Machine-learning estimates, not calculations

hexagonal TiB2(0001)/monoclinic Pt6Si5(001) interface by surrogate r2SCAN+rVV10 → ideal work of separation (W_sep) 5 J/m2